Gd2MoO5 (P21/c) was studied in ML-DFT (PBEsol), where its compression modulus equals 152 GPa.

Within ML-DFT (r2SCAN), Sc3Rh2Ru (P4/mmm, no. 123) is found to have a modulus of rigidity of 68 GPa.

Within ML-r²SCAN+rVV10 with HSE06 band edges, the TiB2(0001) [P6/mmm]/Sb2S3(100) [Pnma] interface (remark: this method failed a lab check) is found to have an electron barrier height of 0.91 eV.

the Hf2Cu–CdZnTe2(110) interface was studied in ML-r²SCAN with HSE06 band edges (remark: this method failed a lab check), where its electron barrier height equals 0.33 eV.